Machine-learning estimates for known or invented materials

At the ML-HSE06 hybrid DFT level, Sr3Y3ScSe8 (R-3m) shows an estimated E_g of 0.0 eV.

According to ML-r2SCAN meta-GGA, CrB3I2O9 (Cc) has an estimated E_g of 1.2 eV.